# Properties predicted by machine learning for materials that may not exist

Q: What does ML-r²SCAN with hybrid band edges give for the ML MoS₂–Ge₀.₉Dy₀.₁O₁.₉₅ interface (remark: a learned potential made the glass; this method failed a lab check; 4f levels left out)?
A: The conduction band offset (CBO, barrier for electrons) is 0.78 eV.

Q: What does ML-r²SCAN with hybrid band edges, after melting in r²SCAN give for the 4H-SiC–Y₀.₉La₀.₁O₁.₅ interface (remark: this method failed a lab check)?
A: The conduction band offset (CBO, barrier for electrons) is -0.13 eV.